Estimated by a model fitted to DFT

## Ga2O3, Cd(Ga) diffusing via V(Ga) with charge -4, β-phase
ML-predicted r2SCAN results
diffusion barrier: 1.99 eV

## theta-Al2O3 in C2/m, 1NN complex of a single Zn atom replacing Al with In at a site normally held by Al
ML-HSE06 results
remark: shallow levels aren't counted
E(0/-1) − E_VBM: 1.01 eV

## InGaZnO4 in P2/m, Ga occupying one Zn site in the first coordination shell of the Ca-on-Ga substitution, an ordered alloy
ML-predicted HSE06 results
neutral binding energy: 2.9 eV

## rhombohedral YOF, diffusing Sn interstitials in the 0 charge state
ML-predicted r2SCAN results
migration energy: 1.49 eV

## boron monoarsenide (BAs) in F-43m, interstitial vanadium diffusion, zinc-blende, net charge 0
ML-predicted HSE results
migration barrier: 2.56 eV

## wurtzite ZnO, Ga on O's site next to interstitial N
surrogate HSE06 results
remark: shallow levels aren't counted
+1/0 ionization level above the VBM: 1.68 eV

## monoclinic HfO2, nearest-neighbour configuration of Mg at a site normally held by Hf and the Li-on-Hf substitution
surrogate HSE06 results
binding energy associated with Li_Hf(-3) + Mg_Hf(-2) → Li_Hf–Mg_Hf(-5): -1.08 eV

## ZnTe in F-43m, migration of interstitial manganese, zinc-blende, charge 0
surrogate r2SCAN results
activation energy for migration: 0.32 eV

## zinc-blende CdTe, interstitial Hf atom in the +2 charge state
surrogate r2SCAN results
migration barrier: 1.12 eV

## monoclinic ZrO2, Hf on Zr's site next to S on O's site
estimated HSE06 results
neutral binding energy: -0.03 eV

## β-Si3N4, complex of Hf on the Si site and a N vacancy
surrogate HSE06 results
binding energy (positive if they attract) (Hf_Si(-1) + v_N(-1) → Hf_Si–v_N(-2)): 2.43 eV

## rutile TiO2, Ge substituting for Ti as a nearest neighbour of Nb occupying one Ti site
ML-predicted HSE06 results
remark: shallow levels aren't counted
ε(+1/0) − E_V: 3.19 eV

## wurtzite AlN, Hf_Al substitution beside substitutional C on the Al sublattice
estimated HSE06 results
neutral complex dissociation energy: 2.61 eV

## diamond cubic elemental silicon, interstitial Na atom complexed with an interstitial vanadium atom
ML-HSE06 results
association energy (energy released on pairing) for Na_i[1+] + vanadium_i[0] + e⁻ -> (Na_i-vanadium_i)[0]: 0.57 eV

## low quartz (SiO2), one N atom in place of a host O atom and Sc at a site normally held by Si on neighbouring sites
ML-predicted HSE06 results
remark: shallow levels aren't counted
transition level for +2/+1 relative to the VBM: 1.21 eV

## hexagonal La2O3, Cl on the O site paired with a O vacancy with charge +3
estimated r2SCAN results
hopping barrier for long-range diffusion: 1.25 eV

## 4H-SiC, complex of a Ge atom occupying a Si site and Pd on the Si site
ML-estimated HSE06 results
remark: shallow levels aren't counted
ε(+1/0) above the valence band maximum: 0.24 eV

## zinc-blende GaAs, Ga_As-Ti_Ga pair
surrogate HSE06 results
binding energy (positive if they attract) (Ga_As(-1) + Ti_Ga(0) → Ga_As–Ti_Ga(-1)): 1.03 eV

## litharge-type SnO, +2 state of W in interstitial configuration
ML-predicted HSE06 results
energy barrier for diffusion (excluding formation): 1.26 eV

## Y3Al5O12, interstitially diffusing Zr in charge state +2, garnet
estimated r2SCAN results
migration barrier: 1.32 eV

## bulk hexagonal BN, one Ga atom in place of a host B atom and a single K interstitial on neighbouring sites
ML-predicted HSE06 results
binding energy, neutral complex from neutral partners: 1.91 eV

## TiSi2, F_Si–V_Si pair, C54
estimated r2SCAN results
migration barrier: 1.08 eV

## zircon, ZrSiO4, interstitial Br carrying total charge +1
ML-estimated r2SCAN results
diffusion barrier: 0.28 eV

## wurtzite GaN in P63mc, substitutional Y on the Ga sublattice paired with an extra, interstitial F atom
estimated HSE06 results
binding energy associated with Y_Ga(0) + F_i(-1) → Y_Ga–F_i(-1): 0.76 eV

## Hf0.5Zr0.5O2 in hafnia's polar orthorhombic form, with Hf and Zr in alternate (001) planes, Sb-on-Hf substitution adjacent to La substituting for Zr
estimated HSE06 results
remark: shallow levels aren't counted
thermodynamic 0/-2 level above the valence band: 4.06 eV

## orthorhombic Si2N2O, Pd on interstitial sites with charge +2
surrogate r2SCAN results
migration enthalpy: 0.76 eV

## SiGe, ordered as zinc blende (the real alloy is random), 0 state of Re interstitial
estimated r2SCAN results
migration enthalpy: 1.24 eV

## germanium, complex of a K_i interstitial and a Mn interstitial
ML-HSE06 results
remark: shallow levels aren't counted
E_C − ε(+1/0): 0.05 eV

## rutile GeO2, Y substituting for Ge and the Mg-on-Ge substitution side by side
estimated HSE06 results
binding energy of the complex formed via Mg_Ge(0) + Y_Ge(0) → Mg_Ge–Y_Ge(0): 1.42 eV

## 2H-WS2, complex of Y on the W sublattice and the Na_W substitutional defect at nearest-neighbour separation
ML-predicted HSE06 results
binding energy (positive if they attract) (Fermi level at the conduction band's bottom): -1.36 eV

## wurtzite BeO in P63mc, Sc occupying one Be site as a nearest neighbour of a single Cl atom replacing O
ML-HSE06 results
binding energy of the 0 complex: 2.15 eV

## LaAlO3 in R-3c, Ga migration by the interstitial mechanism, rhombohedral, charge +1
ML-estimated r2SCAN results
migration barrier: 1.16 eV